Surrogate-model predictions

When substitutional nitrogen on the oxygen sublattice next to a nitrogen atom at an interstitial site in monoclinic HfO2 is calculated with ML-HSE06, the binding energy (positive if they attract) (N_O(+2) + N_i(+2) → N_O–N_i(+4)) is 0.96 eV.